# Learned estimates of DFT results for known or invented materials

[ML-r2SCAN+U] BaCo(MgO4)2 in R-3, rhombohedral, T = 300 K: isotopically pure lattice thermal conductivity = 7.3 W/(m·K)
[ML-r2SCAN meta-GGA] Ba6SiO8 in P-1, triclinic, temperature: 300: average lattice thermal conductivity κL at 300 K without isotope scattering (Boltzmann transport equation, r2SCAN) = 0.86 W/(m·K)
[ML-r2SCAN+rVV10] CdCl2 in P4_2/nmc, tetragonal, temperature: 300: average lattice thermal conductivity κL at 300 K without isotope scattering (Boltzmann transport equation, r2SCAN) = 1.90 W/(m·K)
[ML-r2SCAN+U] GdFe3(BO3)4 in C2/c, at 300 K: isotopically pure lattice thermal conductivity = 4.2 W/(m·K)
[ML-r2SCAN+U] Co9Sn2P3O20 in R32, rhombohedral, T = 300 K: isotopically pure lattice thermal conductivity = 1.73 W/(m·K)
[ML-r2SCAN+U] Cu5FeIn6O13 in P-6m2, hexagonal, T = 300 K: isotopically pure lattice thermal conductivity = 16.4 W/(m·K)
[ML-r2SCAN+rVV10] C13H14N6O2 in P-1, triclinic: average lattice thermal conductivity κL at 300 K without isotope scattering (Boltzmann transport equation, r2SCAN) = 1.60 W/(m·K)
[ML-r2SCAN meta-GGA] Li8Cu12Ge5P50 in P-1: average lattice thermal conductivity κL at 300 K without isotope scattering (Boltzmann transport equation, r2SCAN) = 1.02 W/(m·K)